CdCo2NbP3 [Amm2, no. 38] | ML-r2SCAN+rVV10 | predicted band-gap energy 0.0 eV
KRb2SbBr6 [P21/c, no. 14] | ML-r2SCAN+rVV10 | predicted band-gap energy 3.3 eV
BiAl2Te4 [P4/nnc] | ML-r2SCAN+rVV10 | predicted band-gap energy 1.8 eV
CdGdRbSe3 [P2/m, no. 10] | ML-r2SCAN meta-GGA | predicted band-gap energy 2.4 eV